an ML model of a dielectric-dependent hybrid+SOC predicts that LaAl0.5Lu0.5O3/LaSc0.75Y0.25O3 on KNbO3(001) (remark: this method failed a lab check) has a conduction-band edge of LaSc₀.₇₅Y₀.₂₅O₃ above that of LaAl₀.₅Lu₀.₅O₃ of -0.33 eV.
ML-HSE06 predicts that BaAl₄O₇ (C2/c) has a high-frequency dielectric constant ε∞ of 2.68.